Compound; Symmetry; Functional; Maximum longitudinal phonon frequency at the Gamma point [cm⁻¹]
orthorhombic YLiSSe; Cmm2; ML-r2SCAN+rVV10; 399
SrHf6Sn2O18; P213; ML-r2SCAN; 766
tetragonal RbBeAs; P4/nmm; ML-r2SCAN; 523
tetragonal MgAu2F8; I422; ML-r2SCAN; 648
tetragonal manganese(II) sulfate; P4/mmm; ML-r2SCAN+U; 1246
Ho2AlCrO6; R3; ML-r2SCAN+U; 730
PtSeS; P21/m; ML-r2SCAN+rVV10; 329
cubic rubidium monoxide; Fm-3m; ML-r2SCAN; 308
rhombohedral Cs3Cu3As2; R-3m; ML-r2SCAN; 287
triclinic NdCa2O5; P1; ML-r2SCAN+U; 911
monoclinic RuSbS3; C2/m; ML-r2SCAN+rVV10; 398
orthorhombic Gd2MgHfO6; Ibca; ML-r2SCAN+U; 695